Provenance: each value below was estimated by a machine-learned model emulating the named method, and none was calculated or measured. Some random noise has been added.

What does ML-estimated HSE give for the pair binding energy (neutral defects, positive if bound) of interstitial Pd next to interstitial Pt in diamond cubic Si (Fd-3m)? 1.53 eV.
The ML-estimated HSE prediction for the incremental binding energy (separate cluster and interstitial minus the combined complex, all neutral) of the Cr_i defect bound to the vacancy-centred P2V cluster in diamond cubic Si (Fd-3m) is 2.93 eV.
With ML-estimated HSE, the pairing energy (> 0 is attractive) for neutral defects for a substitutional As atom adjacent to a substitutional vanadium atom in Si is 1.2 eV.
For the calcium-selenium pair (Ca(Si)–Se(Si)) in Si, the ML-estimated HSE binding energy of the complex (> 0 is attractive) for neutral pair from neutral constituents is 2.8 eV.
Modelling P on a lattice site neighboring Nb on a lattice site (P$_{Ge}$–Nb$_{Ge}$) in germanium (Ge) with ML-estimated HSE, one finds that the E$_b$ for neutral pair from neutral constituents (energy released on pairing) is about 1.3 eV.
Property: capture energy (drop in energy on adding one neutral interstitial to the neutral cluster); system: interstitial Hf attached to a vacancy with two Zn on neighbouring lattice sites in silicon-I; ML-estimated HSE value: 3.1 eV.
The binding energy (positive if they attract) (between neutral defects) that ML-estimated HSE assigns to the Ag(Ge)-Feᵢ associate in Ge (germanium) is 1.2 eV.
For a defect pair of an Y atom occupying a Ge lattice site and the vanadium interstitial in zinc blende SiGe (F-43m, modeled as an ordered alloy), ML-estimated HSE gives the binding energy of the complex (neutral defects, > 0 is attractive) as about 2.1 eV.
Entry for a vacancy with two P and two S on neighbouring lattice sites in diamond-cubic Ge (Fd-3m): ML-estimated HSE total binding energy (energy released on assembling the neutral cluster from isolated neutral defects) = about 7.5 eV.
Checked the ML-estimated HSE binding energy (positive if they attract) (between neutral defects) for the Hf–Pt complex (Hfᵢ–Ptᵢ) in diamond-cubic Ge (Fd-3m) and got 1.3 eV.
The ML-estimated HSE functional places the sequential binding energy (energy with which the preformed neutral cluster holds one further neutral interstitial) for the F interstitial attached to a vacant site bordered by three Mg in substitutional positions in α-Ge at about 3.6 eV.
For an Al-on-Si substitution complexed with a Ba-on-Si substitution in zinc-blende SiGe (an ordered alloy), the binding energy (positive if they attract) (between neutral defects) expected from ML-estimated HSE is 1.0 eV.
ML-estimated HSE predicts the binding energy (positive if they attract) (between neutral defects) for a pair made of interstitial Al and a substitutional Sc impurity in silicon-I to be about 2.3 eV.
Turning to the Mo–B complex (Mo_i–B_i) in Si, the ML-estimated HSE pairing energy for neutral defects (isolated defects minus complex) amounts to about 1.7 eV.
With exchange and correlation described by ML-estimated HSE, the binding energy (positive if they attract) (between neutral defects) for Mg on Si's site next to P on Si's site in diamond cubic Si (Fd-3m) is 1.9 eV.
System: the defect in Si-I made by adding an interstitial H atom to a vacancy decorated with one Zn on adjacent substitutional sites; functional: ML-estimated HSE; sequential binding energy (energy with which the preformed neutral cluster holds one further neutral interstitial): about 2.71 eV.
In this work, the complex binding energy (neutral defects, positive if bound) for a complex of a Mo interstitial and a Zn interstitial (Mo_i–Zn_i) in silicon-I at the ML-estimated HSE level is about 1.1 eV.
